Surrogate-model predictions

ML-predicted r2SCAN+rVV10 run on Fm-3m Rh2P(111) on I41md NbP(101) finished: W_sep = 2.9 J m⁻²
ML-predicted r2SCAN+rVV10 run on Cc Cu2GeSe3(010)/Pa-3 SrN2O6(110) stack finished: W_sep = 0.22 J m⁻²